Machine-learning estimates, not calculations

P41212 SiO2(101) on Pbcm PbO(100) / ML-estimated r²SCAN+rVV10 / work of separation 0.88 J m-2
PtGe (001) (Pnma) on RuO2 (100) (P4_2/mnm) / ML-estimated r²SCAN+rVV10 / work of separation 1.49 J m-2